Q: What does ML-DFT (r2SCAN) give for Li4PtGeO6 (C2)?
A: The estimated band gap is 3.04 eV.

Q: What does ML-hybrid DFT (HSE06) give for LiICl4 (C2/c)?
A: The estimated band gap is 3.16 eV.

Task: estimate the ML-DFT (r2SCAN) result for a SrZrSi(001) slab (Cmcm).
Answer: work function 2.78 eV

Q: What does ML-r²SCAN+rVV10 give for TiAl(101) on IrO2(101) (rutile structure) (remark: this method failed a lab check)?
A: The work of separation is 5.30 J/m².

Task: estimate the ML-DFT (r2SCAN) result for In2AlN3 (Pnma).
Answer: estimated band gap 1.13 eV

Task: estimate the ML-r²SCAN+rVV10 result for amorphous Hf45Al39Si16 oxide (remark: a learned potential made the glass).
Answer: Young's modulus 136 GPa

Task: estimate the ML-DFT (r2SCAN) result for ScZr2Ga (P4/mmm).
Answer: shear modulus 46.5 GPa

Task: estimate the ML-hybrid DFT (HSE06) result for Sr2Mg2WO6 (P-1).
Answer: electronic permittivity 4.07

Q: What does ML-hybrid DFT (HSE06) give for C18H6F18N2 (P-1)?
A: The estimated band gap is 4.23 eV.

Task: estimate the ML-DFT (r2SCAN) result for MgYBO4 (Pnma).
Answer: static dielectric constant 10.2

Q: What does ML-HSE06 + spin-orbit coupling give for InSb/InAs on InSb(001) (remark: this method failed a lab check)?
A: The hole barrier from the first layer into the second is 0.18 eV.

Q: What does ML-DFT (r2SCAN) give for Nb3In on SiGe(001)?
A: The interface energy is 0.34 J/m².